Estimates from a network trained on simulations (not first-principles results).

We ran ML-r2SCAN shifted to the HSE06 gap on SrCa2O2Br2 in No. 12 and found that its static index of refraction (electronic only) is 1.78.